README: all listed values are machine-learned estimates of what the stated method would give and should not be cited as calculations or measurements. Some random noise has been added.

In this work, the defect-pair binding energy for a single As atom replacing O adjacent to the Cl_O substitutional defect in bixbyite Sc2O3 (remark: all defects neutral) at the estimated HSE06 level is about 2.77 eV.
Checked the estimated HSE06 pairing energy (isolated neutral defects minus neutral pair, positive if bound) for the nearest-neighbour configuration of Nb at an interstitial site and one Cu atom in place of a host W atom in bulk 2H-WS2 and got about 5.4 eV.
For a system consisting of the O-on-Se substitution and an added Mo atom on top of the layer on neighbouring sites in monolayer MoSe2, the estimated HSE06 binding energy (drop in energy from two distant neutral defects to one neutral pair) is 1.18 eV.
The table lists the estimated HSE06 binding energy (cost of moving the two defects far apart, all species neutral) for the first-neighbour pair formed by substitutional Ni on the W site and an extra Ni atom on the monolayer in monolayer WSe2 as 2.9 eV.
Q: What is the estimated HSE06 defect-pair binding energy (all species neutral, positive for attraction) for Cd substituting for Sr as a nearest neighbour of the Nb-on-Ti substitution in tetragonal SrTiO3? A: 0.9 eV.
System: MgO (Fm-3m) with a single Re atom replacing Mg sitting right next to one Pd atom in an interstitial position; functional: estimated HSE06; defect binding energy (pair and separate parts all uncharged, positive means bound): 1.8 eV.
Within the estimated HSE06 approximation, the neutral binding energy (referenced to the two isolated neutral defects, positive if pairing is favoured) for the Sb monovacancy as a nearest neighbour of a vacant Ga site in zinc-blende GaSb takes the value 1.7 eV.
In the case of a single Mg atom replacing W and the Pt adatom in adjacent positions in the monolayer WSe2 lattice (remark: all defects neutral), the binding energy from estimated HSE06 is 1.9 eV.
With the estimated HSE06 functional, the neutral complex binding energy for the Sn monovacancy and the Ta_i defect in adjacent positions in the litharge-type SnO lattice works out to 2.4 eV.
